Estimated by a model fitted to DFT

At the surrogate HSE06 level, an extra, interstitial Mn atom beside a Cu_i interstitial in quartz-type GeO2 (remark: shallow levels aren't counted) shows a thermodynamic +1/0 level above the valence band of 3.93 eV.
At the ML-estimated HSE06 level, a complex of Mn substituting for Ga and S replacing a N atom in wurtzite GaN (remark: shallow levels aren't counted) shows a +2/+1 level, VBM-referenced of 0.26 eV.
At the estimated HSE06 level, C substituting for O directly beside In substituting for Zr in monoclinic ZrO2 (remark: shallow levels aren't counted) shows a 0/-3 charge-state transition energy above the VBM of 3.24 eV.
At the surrogate HSE06 level, a complex of hafnium replacing a zirconium atom and a nitrogen interstitial in zircon-type ZrSiO4 (remark: shallow levels aren't counted) shows an energy of the +3/+2 transition above the valence band top of 0.89 eV.
At the ML-predicted HSE06 level, O on S's site next to interstitial Ni in 2H-WS2 (P63/mmc) (remark: shallow levels aren't counted) shows a (+1/0) level measured from the valence band maximum of 0.61 eV.
At the ML-predicted HSE06 level, an extra N atom between lattice sites as a nearest neighbour of the Li interstitial in monoclinic HfO2 (remark: shallow levels aren't counted) shows an energy of the 0/-2 transition above the valence band top of 3.43 eV.
According to estimated HSE06, a complex of one La atom in place of a host B atom and Nb on the B sublattice at nearest-neighbour separation in cubic BN (remark: shallow levels aren't counted) has a location of ε(0/-1) above the valence band edge of 5.21 eV.
According to ML-predicted HSE06, the first-neighbour pair formed by the Nb_In substitutional defect and La occupying one Ga site in In0.5Ga0.5As, with In and Ga in alternate (001) planes (the real alloy is mostly random) (remark: shallow levels aren't counted) has an energy of the +2/0 transition above the valence band top of 0.31 eV.
According to ML-estimated HSE06, the C_P-Ga_P pair in zinc-blende InP (remark: shallow levels aren't counted) has a transition level above valence band (0/-1) of 0.83 eV.
According to estimated HSE06, one Cu atom in place of a host Al atom next to As on the Al sublattice in θ-Al2O3 (remark: shallow levels aren't counted) has a transition level above valence band (+1/0) of 2.72 eV.
According to ML-estimated HSE06, the nearest-neighbour configuration of the Al_Ga substitutional defect and the C_i defect in β-Ga2O3 (remark: shallow levels aren't counted) has a ε(+1/0) − E_V of 3.34 eV.
According to ML-estimated HSE06, the La-on-Mg substitution in the first coordination shell of the Ti-on-Mg substitution in rock-salt MgO (remark: shallow levels aren't counted) has a transition level above valence band (+2/+1) of 4.39 eV.
At the ML-predicted HSE06 level, the B_Si-F_i pair in 4H-SiC (remark: shallow levels aren't counted) shows a transition level for 0/-2 relative to the VBM of 2.16 eV.
At the estimated HSE06 level, a nearest-neighbor pair of interstitial oxygen and aluminum replacing a carbon atom in diamond (remark: shallow levels aren't counted) shows a ε(0/-1) above the valence band maximum of 2.04 eV.
According to ML-predicted HSE06, the Be_Al-Na_Al complex in wurtzite AlN (remark: shallow levels aren't counted) has an energy of the 0/-1 transition above the valence band top of 1.16 eV.
At the estimated HSE06 level, the B_Si-Ge_i complex in zinc-blende SiGe (F-43m) (an ordered alloy) (remark: shallow levels aren't counted) shows a thermodynamic +1/-1 level above the valence band of 0.85 eV.